Estimates for ideal, clean interfaces

We ran surrogate r2SCAN+rVV10 on P6_3/mmc Ti2AlC(0001) on Fd-3m LuRh2(100) and found that its W_sep is 4.3 J m-2.

We ran surrogate r2SCAN+rVV10 on P6_3/mcm Ti5Si3(10-10) on Pbcn CaNb2O6(010) (remark: this method failed a lab check: work of separation) and found that its W_sep is 2.4 J m-2.

We ran surrogate r2SCAN+rVV10 on OsB2(110) with a CuPd(110) overlayer (remark: this method has passed no lab check, and failed one on pairs that react) and found that its W_sep is 3.6 J m-2.

When Pm-3m NiAl(110) on Fd-3m Si(110) is calculated with surrogate r2SCAN+rVV10 (remark: this method failed a lab check: work of separation), the W_sep is 2.7 J m-2.

When ZnF2(100) with a Na(110) overlayer is calculated with surrogate r2SCAN+rVV10 (remark: this method has passed no lab check, and failed one on pairs that react), the W_sep is 1.1 J m-2.

When Pa-3 ZnSe2(100) on Fm-3m LaP(100) is calculated with surrogate r2SCAN+rVV10, the W_sep is 1.6 J m-2.

We ran surrogate r2SCAN+rVV10 on I4_1/amd YSi2(001) on P6_3/mmc Co(10-10) and found that its W_sep is 3.7 J m-2.

When B-terminated HfB2(0001) with an Y(0001) overlayer is calculated with surrogate r2SCAN+rVV10 (remark: this method has passed no lab check, and failed one on pairs that react), the W_sep is 5.3 J m-2.

When P6_3/mmc Nb4AlC3(0001) on P6_3mc BeO(0001)A is calculated with surrogate r2SCAN+rVV10 (remark: this method failed a lab check: work of separation), the W_sep is 2.7 J m-2.

We ran surrogate r2SCAN+rVV10 on Pnma FeB(210) on Fd-3m Ge(100) (remark: this method failed a lab check: work of separation) and found that its W_sep is 2.3 J m-2.

We ran surrogate r2SCAN+rVV10 on I4/mmm TaNi2(112) on Fm-3m ScAs(100) and found that its W_sep is 2.5 J m-2.

When Fm-3m ZrN(100) on Fd-3m LuRh2(100) is calculated with surrogate r2SCAN+rVV10, the W_sep is 2.9 J m-2.

We ran surrogate r2SCAN+rVV10 on P4/mmm Sr2Nb5O9(001) on Fm-3m Pt(100) and found that its W_sep is 2.4 J m-2.

When Fm-3m PtIn2(111) on I4_1md NbP(001) is calculated with surrogate r2SCAN+rVV10, the W_sep is 2.8 J m-2.

We ran surrogate r2SCAN+rVV10 on I4/mcm Ta2Ni(101) on P4mm BaTiO3(210) (remark: this method failed a lab check: work of separation) and found that its W_sep is 2.8 J m-2.

We ran surrogate r2SCAN+rVV10 on Pm-3m YPt3(100) on I-42m Cu2CdSnTe4(001) (remark: this method failed a lab check: work of separation) and found that its W_sep is 2.1 J m-2.

When Pmmn RuB2(001) on Fm-3m Al(111) is calculated with surrogate r2SCAN+rVV10, the W_sep is 4.1 J m-2.

We ran surrogate r2SCAN+rVV10 on Pm-3m HoHg(100) on P6_3/mmc Mg(0001) and found that its W_sep is 1.7 J m-2.

We ran surrogate r2SCAN+rVV10 on Pm-3m NdCd(100) on Pbcn W2C(010) and found that its W_sep is 3.8 J m-2.

We ran surrogate r2SCAN+rVV10 on I4/mmm TaNi2(001) on I4/mcm Hf2Si(101) and found that its W_sep is 4.5 J m-2.

We ran surrogate r2SCAN+rVV10 on baddeleyite-type HfO2(111) with an In(101) overlayer (remark: this method failed a lab check: a work of adhesion's change between two substrates) and found that its W_sep is 0.6 J m-2.

When Cmcm BaPdS2(010) on Fm-3m CaO(100) is calculated with surrogate r2SCAN+rVV10, the W_sep is 0.7 J m-2.

When I4/mmm Ba2ZnN2(110) on Fm-3m CaF2(111) is calculated with surrogate r2SCAN+rVV10, the W_sep is 0.5 J m-2.

We ran surrogate r2SCAN+rVV10 on P4_2/mnm GeO2(100) on I4/mcm RbN3(001) and found that its W_sep is 0.5 J m-2.

When P-3m1 PdTe2(0001) on Cmcm YSi(001) is calculated with surrogate r2SCAN+rVV10, the W_sep is 1.4 J m-2.

We ran surrogate r2SCAN+rVV10 on RuAl(110) on Ti-ended Ti3AlC2(0001) (312 MAX structure) (remark: this method has passed no lab check, and failed one on pairs that react) and found that its W_sep is 4.9 J m-2.

We ran surrogate r2SCAN+rVV10 on Pnma PtGe(011) on Pm-3m LaPd3(111) and found that its W_sep is 2.4 J m-2.

We ran surrogate r2SCAN+rVV10 on Fm-3m PbF2(110) on P3_121 GeO2(10-11) and found that its W_sep is 0.8 J m-2.

When P-3m1 Ti2O(0001) on P6/mmm SrPd5(10-10) is calculated with surrogate r2SCAN+rVV10, the W_sep is 5.1 J m-2.

We ran surrogate r2SCAN+rVV10 on P-6m2 MoP(10-10) on Pm-3m YMg(110) and found that its W_sep is 3.4 J m-2.

We ran surrogate r2SCAN+rVV10 on Fm-3m PtSn2(110) on R-3c InF3(10-14) (remark: this method failed a lab check: work of separation) and found that its W_sep is 0.7 J m-2.

We ran surrogate r2SCAN+rVV10 on Pm-3m Ti3AlN(111) on Fd-3m C(111) (remark: this method failed a lab check: work of separation) and found that its W_sep is 6.2 J m-2.